Estimates, from a fitted model

For each compound: ML-estimated Debye temperature θ_D [K]; ML-estimated formation enthalpy [eV per atom]; ML-estimated highest phonon frequency [THz]; ML-estimated melting point [K]
Ca3Ga2P4 is 369 -1.01 11.1 1600
neodymium iron phosphide NdFe2P2 is 407 -0.97 11.4 1800
intermetallic La2Ni2.8W4.2 is 217 -0.05 8.13 1600
potassium beryllium antimonide KBeSb is 281 -0.32 16.6 1200
Nb0.1Ta0.93Se2 is 203 -0.91 8.59 1600
intermetallic Zr7Mo3 is 242 -0.09 6.78 1700
intermetallic NbPd1.97Pt0.03Sn is 172 -0.48 5.64 1600
yttrium silver arsenide YAgAs2 is 280 -0.82 6.13 1400